Machine-learning estimates, not calculations

| Compound | Space group | Case | Method | Migration barrier [eV] |
|---|---|---|---|---|
| ZnTe | F-43m | vacancy-mediated Sc_Zn (V_Zn partner) in charge state -1, zinc-blende | ML-estimated HSE06 | 1.37 |